{"formula": "C15H10N2S", "sg": "P-1", "xc": "ML-r2SCAN+rVV10", "electron effective mass m* [m_0]": 5}
{"formula": "AgNi3(HPSe4)2(PSe4)", "sg": "C2/c, monoclinic", "xc": "ML-r2SCAN+U", "electron effective mass m* [m_0]": 2.7}
{"formula": "K6Hf3Ag7Bi5Te2S12", "sg": "P21", "xc": "ML-r2SCAN+rVV10", "electron effective mass m* [m_0]": 0.4}
{"formula": "CsITe2", "sg": "C2/m, monoclinic", "xc": "ML-r2SCAN+rVV10, without spin-orbit coupling, over all directions", "electron effective mass m* [m_0]": 0.3}
{"formula": "CsSnIBr2", "sg": "P4/mmm, tetragonal", "xc": "ML-r2SCAN+rVV10", "electron effective mass m* [m_0]": 0.17}
{"formula": "ZrH2S", "sg": "R3m, rhombohedral", "xc": "ML-r²SCAN", "electron effective mass m* [m_0]": 0.5}
{"formula": "ordered VOBr0.5Cl0.5", "sg": "Pmm2, orthorhombic", "xc": "ML-r2SCAN+U", "electron effective mass m* [m_0]": 5}
{"formula": "Ag2CdP8 (silver cadmium phosphide)", "sg": "P2_1/c, monoclinic", "xc": "ML-r2SCAN+rVV10", "electron effective mass m* [m_0]": 0.5}
{"formula": "ZnFeGe2Te6", "sg": "C2/c, monoclinic", "xc": "ML-r2SCAN+U", "electron effective mass m* [m_0]": 0.7}
{"formula": "Cs2CaYbSb2 (cesium calcium ytterbium antimonide)", "sg": "P-4m2, tetragonal", "xc": "ML-r2SCAN+rVV10", "electron effective mass m* [m_0]": 0.6}
{"formula": "Ca2V(PO4)(P2O7)", "sg": "P21/c", "xc": "ML-r2SCAN+U", "electron effective mass m* [m_0]": 30}
{"formula": "AlSiSe3", "sg": "P-31m, trigonal", "xc": "ML-r²SCAN", "electron effective mass m* [m_0]": 0.25}